| formula | symmetry | theory | remark | result |
|---|---|---|---|---|
| monoclinic La24Al6Co2Rh | C2/m, No. 12 | ML-DFT-r2SCAN | - | predicted bandgap energy 0.00 eV |
| Cu (001)/Pd-terminated PdCoO2 (0001) | - | ML-r²SCAN+rVV10 | this method failed a lab check | reversible work per unit area to separate the interface into two free surfaces 4.20 J m-2 |